Estimates for ideal, clean interfaces

[ML-r²SCAN+rVV10] Be(10-11) [P6_3/mmc]/TiAl(110) [P4/mmm] interface: W_sep = 3.1 J/m^2
[ML-r²SCAN+rVV10] BaNb7O9(001) [P4/mmm]/Fe(111) [Im-3m] interface: W_sep = 1.9 J/m^2
[ML-r²SCAN+rVV10] CoO(100) [Fm-3m]/Bi2O2Te(112) [I4/mmm] interface: W_sep = 0.7 J/m^2
[ML-r²SCAN+rVV10] Hf(0001) on NaF(110) (rock salt structure) (remark: this method failed a lab check: a work of adhesion's change between two substrates): W_sep = 0.9 J/m^2
[ML-r²SCAN+rVV10] CoSi(111) [P2_13]/CdBr2(0001) [P6_3mc] [4H polytype] interface (remark: this method failed a lab check: work of separation): W_sep = 0.6 J/m^2
[ML-r²SCAN+rVV10] Fm-3m Na2S(111) on P21 Te2O5(001): W_sep = 0.5 J/m^2
[ML-r²SCAN+rVV10] GeO2(100) [P4_2/mnm]/RuAs2(101) [Pnnm] interface: W_sep = 1 J/m^2
[ML-r²SCAN+rVV10] C2/m Hf2Te(001) on R-3m RbLuSe2(10-14) (remark: this method failed a lab check: work of separation): W_sep = 0.5 J/m^2
[ML-r²SCAN+rVV10] FePt(001) [P4/mmm]/SrHg(100) [Pm-3m] interface: W_sep = 2.9 J/m^2
[ML-r²SCAN+rVV10] ScPtSb(110) [F-43m]/Ba2PbO4(001) [I4/mmm] interface: W_sep = 2 J/m^2
[ML-r²SCAN+rVV10] TaB2(0001) [P6/mmm]/MgAu(111) [Pm-3m] interface: W_sep = 3 J/m^2
[ML-r²SCAN+rVV10] Cr3C2(001) [Pnma]/IrP3(100) [Im-3] interface (remark: this method failed a lab check: work of separation): W_sep = 3.9 J/m^2
[ML-r²SCAN+rVV10] PtSi(100) [Pnma]/CuAu(001) [P4/mmm] interface: W_sep = 3.4 J/m^2
[ML-r²SCAN+rVV10] Zr5Te6(10-11) [P-3m1]/ScPt3(110) [Pm-3m] interface: W_sep = 2.5 J/m^2
[ML-r²SCAN+rVV10] P-3m1 PtSe2(0001) on P4/mmm FePt(001): W_sep = 2.1 J/m^2
[ML-r²SCAN+rVV10] F-43m SiC(110) on I-42d CdSnAs2(110): W_sep = 1.6 J/m^2